# Properties predicted by machine learning (not simulated directly)

| crystal | space group | theory | CBM effective mass [m0] |
|---|---|---|---|
| C20H14SnO10 | P-1 | ML-r²SCAN+rVV10 | 6.6 |
| CaBa7Si2H8 | C2/m | ML-r²SCAN+rVV10 | 0.64 |
| NiCo2Tl6Mn3O18 | R3 | ML-r²SCAN+U | 0.40 |
| HgGdRbS3 | P21/m | ML-r²SCAN+rVV10 | 0.41 |
| Co3Sc21La8O48 | P3 | ML-HSE06 with spin-orbit coupling where it matters, over all directions | 11.9 |
| CsTlTe2 | I4/mcm | ML-r²SCAN+rVV10 | 0.33 |
| B14H12BrNO4 | C2 | ML-r²SCAN+rVV10 | 5.1 |
| Fe10MnCs7S22 | P3m1 | ML-r2SCAN meta-GGA | 6.0 |